Crystal & Space group & System & Method & Remark & Result \\
\hline
Ti$_{5}$Sn$_{3}$ on top of O-terminated diamond(100) & - & - & ML-r2SCAN with HSE06 band edges & this method failed a lab check & hole barrier 2.34 eV \\
AlGaHgTe4 & Imm2 & - & ML-r2SCAN+rVV10 and r2SCAN & - & strongest infrared line's intensity 336 km/mol \\
Cu$_{5}$Sn$_{2}$Te$_{7}$ & #5 & - & ML-r2SCAN+rVV10 & - & volume 27.7 Å³/atom \\
F-43m BN(110) on Cmcm La3TaO7(001) & - & - & ML-r2SCAN+rVV10 & - & interface dipole 2.06 eV \\
TiTl$_{6}$Se$_{3}$S$_{2}$ & #2 & - & ML-DD-r2SCANH with spin-orbit coupling & - & excess of the least direct gap over the band gap by DD-r2SCANH 0.190 eV \\
Si$_{8}$H$_{8}$Br$_{2}$O & #4 & - & ML-r2SCAN+SOC & - & valence spin splitting 0.37 meV \\
Si$_{2}$O$_{2}$Cl$_{4}$ & #14 & - & ML-r2SCAN+rVV10 & - & distance to the next valence band 0.002 eV \\
TaCr$_{5}$Mo$_{4}$ & #123 & - & ML-DFT-r2SCAN & - & states at the Fermi level 0.474 per eV per atom \\
Sc$_{4}$Pt$_{3}$Be$_{16}$ & #123 & - & ML-DFT-r2SCAN & - & density 5.91 g/cm³ \\
SmAuSi & #194 & - & ML-DFT-r2SCAN & 4f moments left out & net moment 0.000 μB/atom \\
CaIr$_{6}$Sn$_{4}$ & #187 & - & ML-DFT-r2SCAN & probably metallic, and in good metals electrons carry most of the heat & minimum lattice thermal conductivity 0.669 W/(m K) \\
Ba5Ga9Si6Rh5 & P1 & - & ML-DFT-r2SCAN & - & reflectance (450 nm) 48.6 % \\
Tl$_{9}$SmS$_{6}$ & #87 & - & ML-r2SCAN+rVV10 shifted to the HSE06 gap & - & birefringence at 589 nm 0.152 \\
Rb$_{2}$Mg$_{2}$GeSO$_{4}$ & #62 & - & ML-DFT-r2SCAN & - & hole polaron mass 14.1 m_e \\
GdSc$_{3}$O$_{6}$ & #189 & - & ML-DFT-r2SCAN & - & electron density of states mass 1.26 m_e \\
Ca3Ga2N4 & C2/c & C on N's site, in the growth that favours it most & ML-r2SCAN with HSE06 band edges & further charges may be stable & formation energy with Fermi level at valence band top (charge +1) 2.55 eV \\